# Predictions of a model fitted to DFT for known or invented materials (not calculations)

[ML-DFT (r2SCAN)] GaRhSb2O8 (space group Imm2): static permittivity = 11.5
[ML-hybrid DFT (HSE06)] Li7NbO6 (lithium niobium oxide) (space group P1, no. 1): static permittivity = 14.5
[ML-r²SCAN and r²SCAN+rVV10] Ga2SeTe2 (space group I4_1md, no. 109): static permittivity = 9.0
[ML-r²SCAN+U and HSE06] Ra2Fe(BO3)2 (space group P-1): static permittivity = 12.4